Approximate values: calculated results with some random noise added.

The short answer is that the approximate r²SCAN formation energy ΔEf per vacancy for Ag migration by the vacancy mechanism in Ir (Fm-3m, fcc, on Ir's site, paired with a vacancy of Ir) is about 1.8 eV.
What does approximate r2SCAN+rVV10 with HSE06 band edges give for the band offset CBM(InSe) − CBM(CdPSe3) of an InSe/CdPSe3 van der Waals heterostructure? -0.31 eV.
Entry for the Be_Ga-Li_i complex in alpha-gallium(III) nitride: approximate r²SCAN association energy ((Be_Ga–Li_i) (q = 0) from Be_Ga (q = -1) + Li_i (q = +1), positive means attraction) = about 1.02 eV.
[approximate HSE06] The (2+/3+) level relative to the valence band maximum for S on N's site next to a vacancy of N in wurtzite AlN (P63mc) is about 0.02 eV.
For a system consisting of Ge in W at 400 K, the approximate r²SCAN E_seg,min is -1.4 eV.
When thallium occupying Ge or Si lattice sites at the interface of Si0.5Ge0.5 on (111)-oriented silicon (0.65×10¹⁴/cm²) (remark: the alloy is an ordered stand-in) is treated with approximate r²SCAN, the segregation energy relative to bulk silicon is about -0.2 eV.
Within the approximate r2SCAN+rVV10 approximation, the work of separation W_sep for CrSi2(10-10) [P6222] with an InAs(110) [F-43m] overlayer takes the value about 2.05 J/m^2.
For the (4+/5+) level relative to the valence band maximum for the C_Al-C_O complex in sapphire (aluminum oxide) (remark: C_Al–C_O(+5) may not be converged; the host may rearrange around C_Al–C_O(+4); the host may rearrange around C_Al–C_O(+5); a level of C_Al–C_O may be missing), the approximate r²SCAN value is about 0.5 eV.
If you need the ΔG_seg at grain boundaries for Ba in Au at 550 K, approximate r²SCAN gives -1.5 eV.
The approximate r²SCAN functional places the three-dimensional migration energy for V_Ir-mediated Au_Ir diffusion in fcc iridium (Fm-3m) at 2.63 eV.
Estimated association energy ((P_C–Ti_Si) (q = +1) from P_C (q = +1) + Ti_Si (q = 0), positive means attraction) for the P_C-Ti_Si complex in 4H-silicon carbide (P63mc) (approximate HSE06): 0.49 eV.
